Surrogate-model predictions

## sapphire (Al2O3), As on O's site next to Li on Al's site
ML-estimated HSE06 results
remark: shallow levels aren't counted
+1/0 ionization level above the VBM: 2.6 eV

## HfZrO4 in Pc, complex of F occupying one O site and a single Fe interstitial at nearest-neighbour separation, an ordered alloy
surrogate HSE06 results
remark: shallow levels aren't counted
ε(+4/+3) above the valence band maximum: 1.66 eV

## monoclinic ZrO2 in P21/c, interstitial vanadium (V, which isn't a vacancy) next to interstitial Zr
ML-estimated HSE06 results
remark: shallow levels aren't counted
ε(+6/+7) − Ev: 1.71 eV

## diamond, nitrogen on the carbon site next to a Si_C substitution
ML-HSE06 results
remark: shallow levels aren't counted
location of ε(+1/0) above the valence band edge: 3.58 eV

## rutile GeO2, Ba_Ge substitutional defect with an interstitial C atom as its nearest neighbour
ML-estimated HSE06 results
remark: shallow levels aren't counted
+3/+2 charge-state transition energy above the VBM: 0.93 eV

## polar orthorhombic HfO2, F on O's site next to La on Hf's site
ML-estimated HSE06 results
remark: shallow levels aren't counted
+1/0 ionization level above the VBM: 0.56 eV

## 4H-SiC in P63mc, Sc at a site normally held by C immediately neighbouring As substituting for Si
ML-predicted HSE06 results
remark: shallow levels aren't counted
+3/+2 level, VBM-referenced: 0 eV

## zircon-type HfSiO4, 1NN complex of the H interstitial with Ga at a site normally held by Hf
ML-HSE06 results
remark: shallow levels aren't counted
transition level above valence band (-2/-4): 6.91 eV

## low quartz (SiO2), As on O's site next to Mg on Si's site
estimated HSE06 results
remark: shallow levels aren't counted
-2/-3 ionization level above the VBM: 6.12 eV

## β-Si3N4 in P63/m, single Hf atom replacing Si as a nearest neighbour of substitutional Nb on the Si site
ML-HSE06 results
remark: shallow levels aren't counted
+1/0 thermodynamic level (from VBM): 3 eV

## diamond cubic Si in Fd-3m, Pt on Si's site next to interstitial Mn
ML-estimated HSE06 results
remark: shallow levels aren't counted
(0/-1) level measured from the valence band maximum: 0.95 eV

## crystalline InGaZnO4, with Ga and Zn ordered in rows, Ta_Zn substitutional defect in the first coordination shell of the Be_Zn substitutional defect
estimated HSE06 results
remark: shallow levels aren't counted
ε(+2/+1) referenced to the valence band edge: 2.76 eV

## ZnTe in F-43m, Si on the Zn sublattice in the first coordination shell of one Ga atom in place of a host Zn atom
estimated HSE06 results
remark: shallow levels aren't counted
transition level above valence band (+3/+1): 0.9 eV

## bixbyite In2O3, Ta at an In site beside an Ag_In substitution
ML-predicted HSE06 results
remark: shallow levels aren't counted
transition level above valence band (+1/0): 0.8 eV

## tetragonal SrTiO3, Re_Sr-V_Ti pair
ML-estimated HSE06 results
remark: shallow levels aren't counted
transition level above valence band (-2/-3): 2.98 eV

## wurtzite ZnO, Al on Zn's site next to interstitial N
surrogate HSE06 results
remark: shallow levels aren't counted
transition level above valence band (+2/+1): 0.35 eV

## zinc-blende InP, Fe atom occupying an In site paired with Si in place of one In atom
ML-HSE06 results
remark: shallow levels aren't counted
+1/0 thermodynamic level (from VBM): 0.42 eV

## wurtzite GaN, Cl_i interstitial beside Li substituting for Ga
ML-HSE06 results
remark: shallow levels aren't counted
+1/0 thermodynamic level (from VBM): 0.47 eV

## wurtzite AlN in P63mc, Re_Al substitutional defect and one Hf atom in place of a host Al atom on neighbouring sites
ML-estimated HSE06 results
remark: shallow levels aren't counted
ε(-1/-2) referenced to the valence band edge: 5.51 eV

## rhombohedral perovskite LaAlO3, complex of B substituting for La and Cd in place of one La atom
ML-HSE06 results
remark: shallow levels aren't counted
thermodynamic charge transition level (+1/0) from the valence band: 0.63 eV

## β-Ga2O3, complex of Mo replacing a Ga atom and Re at a Ga site
ML-estimated HSE06 results
remark: shallow levels aren't counted
(+1/0) level measured from the valence band maximum: 3.57 eV

## BN in F-43m, F substituting for N and the Nb_B substitutional defect side by side
surrogate HSE06 results
remark: shallow levels aren't counted
+4/+3 level, VBM-referenced: 1.35 eV

## zinc-blende GaSb in F-43m, Ga on the Sb site paired with Na at a Ga site
ML-HSE06 results
remark: shallow levels aren't counted
thermodynamic charge transition level (-1/-2) from the valence band: 0.32 eV

## diamond-cubic Ge, extra, interstitial nitrogen atom beside a manganese atom at an interstitial site
estimated HSE06 results
remark: shallow levels aren't counted
transition level above valence band (+1/0): 0.35 eV

## zinc-blende GaP, C_P substitutional defect directly beside the C-on-P substitution
ML-HSE06 results
remark: shallow levels aren't counted
+1/-2 level relative to the VBM: 0.45 eV

## SiGe, ordered as zinc blende (the real alloy is random), nearest-neighbor pair of B substituting for Si and substitutional Ag on the Si sublattice
surrogate HSE06 results
remark: shallow levels aren't counted
energy of the -2/-3 transition above the valence band top: 1.07 eV

## cuprite (Cu2O), P occupying one O site with N on the O sublattice as its nearest neighbour
ML-estimated HSE06 results
remark: shallow levels aren't counted
transition level above valence band (0/-1): 1.21 eV

## wurtzite BeO in P63mc, nearest-neighbour pair of the B_Be substitutional defect and Zn occupying one Be site
surrogate HSE06 results
remark: shallow levels aren't counted
E(+2/+1) − E_VBM: 0.63 eV

## AlAs, complex of interstitial iron and interstitial vanadium
ML-hybrid DFT (HSE06) results
remark: shallow levels aren't counted
(+3/+2) triple donor level above the valence band: 0.23 eV

## rock-salt MgO, K_i interstitial beside a V_Mg vacancy
surrogate HSE06 results
remark: shallow levels aren't counted
+1/0 thermodynamic level (from VBM): 0.45 eV

## zircon (ZrSiO4), complex of one Cr atom in an interstitial position and the Si monovacancy at nearest-neighbour separation
ML-estimated HSE06 results
remark: shallow levels aren't counted
-1/-2 ionization level above the VBM: 3.21 eV